According to ML-DFT (r2SCAN), ScNi4As3 (P4/mmm) has a minimum plasma energy ħω_p of 4.4 eV.
At the ML-DFT (r2SCAN) level, Ni2Rh3 (P-1) shows a minimum plasma energy ħω_p of 4.0 eV.
According to ML-r2SCAN+rVV10, Cu2TeS3 (C2/m) has a minimum plasma energy ħω_p of 1.2 eV.
At the ML-DFT (r2SCAN) level, Hf3MnSi2 (Pnma) shows a minimum plasma energy ħω_p of 1.4 eV.
According to ML-DFT (r2SCAN), CoNiGa2 (Cmcm) has a minimum plasma energy ħω_p of 5.6 eV.
At the ML-DFT (r2SCAN) level, Ca3Mg3PtIn2 (P-62m) shows a minimum plasma energy ħω_p of 3.4 eV.
According to ML-DFT (r2SCAN), Hf4MnIn3 (P4/mmm) has a minimum plasma energy ħω_p of 2.2 eV.
According to ML-DFT (r2SCAN), CaTa2Ag6 (P6/mmm) has a minimum plasma energy ħω_p of 3.4 eV.
At the ML-DFT (r2SCAN) level, Co6LaSn (P-6m2) shows a minimum plasma energy ħω_p of 2.7 eV.
At the ML-DFT (r2SCAN) level, Ti2ZrAs3 (Pnma) shows a minimum plasma energy ħω_p of 2.4 eV.
According to ML-DFT (r2SCAN), Si5Ga2As (Pbam) has a minimum plasma energy ħω_p of 1.8 eV.
According to ML-DFT (r2SCAN), Ag5RuO6 (C2/m) has a minimum plasma energy ħω_p of 0.9 eV.
At the ML-DFT (r2SCAN) level, Tb5V5As6 (Amm2) shows a minimum plasma energy ħω_p of 1.1 eV.
According to ML-DFT (r2SCAN), CaZnSi (P-6m2) has a minimum plasma energy ħω_p of 2.6 eV.
According to ML-DFT (r2SCAN), Ti6InSi (P-6m2) has a minimum plasma energy ħω_p of 1.9 eV.
At the ML-DFT (r2SCAN) level, MoPd4Au (Pmmm) shows a minimum plasma energy ħω_p of 3.7 eV.
According to ML-DFT (r2SCAN), RbAgF3 (I4/mcm) has a minimum plasma energy ħω_p of 2.1 eV.
According to ML-DFT (r2SCAN), AgPdSb6 (R-3) has a minimum plasma energy ħω_p of 4.5 eV.
At the ML-DFT (r2SCAN) level, FeV3S6 (P6322) shows a minimum plasma energy ħω_p of 0.7 eV.
At the ML-DFT (r2SCAN) level, Sr3Ga2Cu3Ni4BRh2 (C2) shows a minimum plasma energy ħω_p of 2.2 eV.
At the ML-DFT (r2SCAN) level, Ca6Be3FeCo3Sn6 (I41/amd) shows a minimum plasma energy ħω_p of 0.8 eV.
At the ML-DFT (r2SCAN) level, Ni2InSn (Pmmn) shows a minimum plasma energy ħω_p of 5.2 eV.
According to ML-r2SCAN+rVV10, Ti2GeSb4 (P-4m2) has a minimum plasma energy ħω_p of 1.6 eV.
According to ML-DFT (r2SCAN), SrRh4Fe3 (P4/mmm) has a minimum plasma energy ħω_p of 3.0 eV.